Compound & Space group & Case & Theory & Remark & Result \\
\hline
tetragonal AuI (001)/orthorhombic AlGaN$_2$ (100) [wurtzite (11-20)] junction & - & - & ML-r2SCAN+rVV10 & this method failed a lab check & work of separation 0.31 J/m2 \\
yttrium bismuth manganese oxide YBi$_2$MnO$_6$ & P1, No. 1 & - & ML-r2SCAN+U & - & m$_h$* 3.6 m₀ \\
mercury ruthenium oxide Hg$_5$RuO$_4$ & P2$_1$/m, No. 11 & - & ML-DFT (r2SCAN) & - & heat of formation -0.52 eV/atom \\
interface of InAlP (In content 81.25%) with AlSb, (001) orientation, at the in-plane lattice constant of In$_{0.375}$Al$_{0.625}$As & - & - & ML-HSE06+SOC & this method failed a lab check & valence band offset E$_v$(first layer) − E$_v$(second layer) -1.08 eV \\
single-layer SnSe/TiN (100) interface & - & - & ML-r2SCAN+rVV10 with HSE06 band edges & this method failed a lab check & E$_c$ − E$_F$ at the interface 0.09 eV \\
titanium zinc germanide Ti$_4$ZnGe$_3$ & P4/mmm, No. 123 & - & ML-DFT (r2SCAN) & - & heat of formation -0.52 eV/atom \\
interface of PbHfS$_3$ with CaHfO$_3$, (001) orientation, at the in-plane lattice constant of K$_{0.5}$Na$_{0.5}$Ta$_{0.5}$Nb$_{0.5}$O$_3$ & - & - & an ML model of a dielectric-dependent hybrid+SOC & this method failed a lab check & valence band offset E$_v$(first layer) − E$_v$(second layer) 0.91 eV \\
a-Ge$_{0.17}$As$_{0.33}$S$_{0.5}$ & - & - & an ML model of a learned potential & - & mass density 3.15 g cm⁻³ \\
Mg2CdS3 & P222 & - & ML-r2SCAN+rVV10 & - & heat of formation -1.35 eV/atom \\
HfO$_2$ with a SbSi$_3$ metal gate & - & - & ML-DFT (r2SCAN) & a learned potential made the glass; this method failed a lab check & Φ$_m$,eff 3.80 eV \\
Hf$_7$Be$_5$Si$_3$B & P4/nmm, No. 129 & - & ML-DFT (r2SCAN) & - & estimated bandgap energy 0.00 eV \\
strontium magnesium fluoride SrMg$_2$F$_6$ & P321, No. 150 & - & ML-r2SCAN+U and HSE06 & - & static dielectric constant 6.8 \\
carbon diselenide (CSe$_2$) & Cmce, No. 64 & temperature: 300 & ML-DFT (r2SCAN) & - & direction-averaged phonon thermal conductivity of the isotopically pure crystal at 300 K from the Boltzmann transport equation with r2SCAN 1.03 W/(m·K) \\
Sr4Pb2TeO12 & C2/m & (001) surface & ML-DFT (r2SCAN) & - & ionisation energy 4.93 eV \\
a-Nb$_{0.43}$La$_{0.38}$Zr$_{0.19}$O$_{2.025}$ & - & - & ML-DFT (r2SCAN) & a learned potential made the glass & low-frequency dielectric constant 23.4 \\
barium platinum indium germanide Ba$_2$Pt$_4$InGe$_3$ & P-4m2, No. 115 & - & ML-DFT (r2SCAN) & - & ħω_p 4.26 eV \\
thallium cobalt protactinium oxide Tl$_3$Co$_2$PaO$_6$ & R3m, No. 160 & - & ML-r2SCAN+U & - & m$_h$* 2.52 m₀ \\
scandium gold arsenide Sc$_4$Au$_2$As$_5$ & P2/m, No. 10 & - & ML-DFT (r2SCAN) & - & compression modulus 87 GPa \\
intermetallic CaAu$_2$Ga & R32, No. 155 & - & ML-DFT (r2SCAN) & - & estimated bandgap energy 0.00 eV \\
iron(III) tellurate (Fe$_2$TeO$_6$) & P321, No. 150 & Mn-for-Fe substitution ($\mathrm{Mn_{Fe}}$), at the defect's most favorable μ limit & ML-r2SCAN with HSE06 band edges & further charges may be stable & formation energy with the Fermi level at midgap 0.27 eV \\
amorphous Zn42In34Ag24 oxide & - & - & ML-r2SCAN+rVV10 & a learned potential made the glass & mass density 6.59 g cm⁻³ \\
titanium tin oxide Ti$_3$SnO$_8$ & P2, No. 3 & interstitial Pd ($\mathrm{Pd_{i}}$) & an ML model of the study of a defect (r2SCAN, against HSE06's band edges) & further charges may be stable & energy of formation of the defect with the Fermi energy at the gap centre, in the growth limit that favours it 1.25 eV \\
calcium vanadium tungsten oxide Ca$_2$VWO$_6$ & C2/m, No. 12 & - & ML-r2SCAN+U & without LO-TO splitting & highest optical phonon frequency at Γ 769 cm⁻¹ \\
intermetallic CoRu$_3$ & Cmmm, No. 65 & (201) facet & ML-DFT (r2SCAN) & - & work function 4.90 eV \\
Sr3Al2P4 & C2/c & at 300 K & ML-r2SCAN+rVV10 & - & isotopically pure κ$_{ph}$ 2.79 W/(m·K) \\
sodium strontium telluride NaSr$_2$Te & I4/mmm, No. 139 & - & ML-DFT (r2SCAN) & - & heat of formation -0.90 eV/atom \\
vanadium tungsten osmium phosphide V$_4$W$_2$Os$_3$P$_3$ & P-3m1, No. 164 & - & ML-DFT (r2SCAN) & - & ħω_p 3.28 eV \\
RhPdCu$_2$MgAl$_3$ & P4mm, No. 99 & (110) facet & ML-RPBE & - & RPBE-calculated hydrogen adsorption energy ΔE_H* -0.24 eV \\
interface of KTaO$_3$ with PbSn$_{0.5}$Ti$_{0.5}$O$_3$, (001) orientation, at the in-plane lattice constant of SrSnO$_3$ & - & - & an ML model of a dielectric-dependent hybrid+SOC & this method failed a lab check & conduction band offset E$_c$(second layer) − E$_c$(first layer) 0.31 eV \\
intermetallic Ca$_5$FePb$_3$ & P6$_3$/mcm, No. 193 & (21-32) facet & ML-DFT (r2SCAN) & - & r²SCAN ΔE$_{ads}$(H) -0.70 eV \\
Al6WO12 & R-3 & - & ML-DFT (r2SCAN) & - & static dielectric constant 19.0 \\
amorphous In13Te7Se80 & - & - & ML-r2SCAN+rVV10 & a learned potential made the glass & ΔE$_{form}$ -0.11 eV/atom \\